Estimates, from a fitted model

# ML-estimated formation enthalpy [eV atom⁻¹]
TaMo2 is -0.10
C6 Zn2 is 0.44
Ba1 Cu1 Fe2 S5 is -1.0
NbO12 is -0.46
H6 Si1 Sr1 is -0.20
Ba2In3Pd2Cl17 is -1.6
Ag2 Fe1 Ge1 S4 is -0.42
Cu4Sn is -0.03